Machine-learning estimates, not calculations

La(001)/K-terminated KMgF3(001) (cubic perovskite type) by ML-estimated r2SCAN+rVV10 (remark: this method failed a lab check: a work of adhesion's change between two substrates) => work of separation 0.4 J/m²
Pt2Si3(10-10) (P6_3/mmc) on ZnS(10-10) (P6_3mc) [4H polytype] by ML-estimated r2SCAN+rVV10 (remark: this method failed a lab check: work of separation) => work of separation 1.1 J/m²